# A fitted model's guesses for real and hypothetical materials

With ML-HSE06, we obtain for Mn₃PO₈H₄ (space group Pnma) an estimated bandgap of 4.20 eV. Calculations on Li2HgSnTeS3 (space group Cm) with ML-GW (G₀W₀@r2SCAN) yield an estimated bandgap of 2.08 eV. With ML-HSE06, we obtain for Al2TiCl8 (space group P21/c) an estimated bandgap of 3.34 eV. With ML-HSE06, we obtain for Sc₂Y₂As₅S₅ (space group P4/nmm) an estimated bandgap of 0.00 eV. Calculations on MnAg₃F₆ (space group P2₁/c) with ML-HSE06 yield an estimated bandgap of 2.62 eV. With ML-GW (G₀W₀@r2SCAN), we obtain for ZrY₂O₅ (space group P2₁/c) an estimated bandgap of 6.07 eV. With ML-HSE06, we obtain for ZnSiCl₆ (space group P3̄1c) an estimated bandgap of 5.35 eV. Calculations on CdTl₂Te₂ (space group P2₁/c) with ML-G0W0 with spin-orbit coupling yield an estimated bandgap of 1.37 eV. Calculations on MgSe (space group R3̄m) with ML-HSE06 yield an estimated bandgap of 3.11 eV. With ML-HSE06, we obtain for KCaCr5O5F8 (space group P-31c) an estimated bandgap of 4.66 eV. Calculations on Bi₃PtBa (space group Pmn2₁) with ML-HSE06 yield an estimated bandgap of 0.00 eV. With ML-HSE06, we obtain for Ba2AuRbS4 (space group I-42m) an estimated bandgap of 1.34 eV. With ML-HSE06, we obtain for Mg₂TaB₂RuO₉ (space group P3) an estimated bandgap of 2.34 eV. Calculations on ZrAg₄S₄ (space group I4̄2m) with ML-HSE06 yield an estimated bandgap of 2.37 eV. With ML-HSE06, we obtain for Cs2ZnFe(CN)6 (space group P63mc) an estimated bandgap of 5.86 eV. Calculations on (B2Sb3H12)(BF4) (space group P-4) with ML-HSE06 yield an estimated bandgap of 4.26 eV. Calculations on Ac24As5P8N35 (space group Fmm2) with ML-HSE06 yield an estimated bandgap of 1.39 eV. Calculations on NbLaKO₂F₅ (space group P1) with ML-HSE06 yield an estimated bandgap of 5.94 eV. Calculations on CuCd(CN2)2 (space group R-3m) with ML-HSE06 yield an estimated bandgap of 2.24 eV. Calculations on Rb₄Sr₃BiC₄O₁₂SF₃ (space group Pmm2) with ML-HSE06 yield an estimated bandgap of 2.12 eV. With ML-DD-RSH-CAM with spin-orbit coupling, we obtain for Hf₂₁TeC₇O₃₀ (space group Cc) an estimated bandgap of 2.56 eV. Calculations on VBi₈Sb₇Se₃₂ (space group P1̄) with ML-G0W0 with spin-orbit coupling yield an estimated bandgap of 0.78 eV. With ML-HSE06, we obtain for Ca₂Sr₂Ba₂RbH₅Se₄ (space group I4/mmm) an estimated bandgap of 3.13 eV. With ML-HSE06, we obtain for Sn₇MnO₁₆ (space group Immm) an estimated bandgap of 2.89 eV. Calculations on ordered LiIn₀.₁₂₅Ga₀.₈₇₅Se₂ (space group P2/m) with ML-DD-RSH-CAM with spin-orbit coupling yield an estimated bandgap of 2.67 eV. Calculations on Sc₁₂C₅S (space group C2/m) with ML-HSE06 yield an estimated bandgap of 0.00 eV. With ML-HSE06, we obtain for NpYLi₂F₈ (space group I4̄) an estimated bandgap of 4.04 eV. Calculations on K₃CsP₂O₅ (space group Cm) with ML-HSE06 yield an estimated bandgap of 4.12 eV. Calculations on Rb2CrO6 (space group P63mc) with ML-HSE06 yield an estimated bandgap of 3.30 eV. With ML-HSE06, we obtain for Ca₃GeH₂ (space group Cmcm) an estimated bandgap of 0.77 eV. With ML-GW (G₀W₀@r2SCAN), we obtain for Ga₄CaPbO₈ (space group Imm2) an estimated bandgap of 5.44 eV. Calculations on Fe₃Sc₃N₅ (space group R3m) with ML-HSE06 yield an estimated bandgap of 0.38 eV.